Properties predicted by machine learning for materials that may not exist:

compound	symmetry	case	functional	result
tetragonal Sc4NiSnRu5W	P4/mmm	-	ML-r2SCAN	intrinsic resistivity at 300 K 18 μΩ cm
tetragonal LaAuSb	I41md	Sb and Au on each other's sites, charge: 0	ML-r2SCAN	ΔE for site exchange of a nearby atom pair 1.2 eV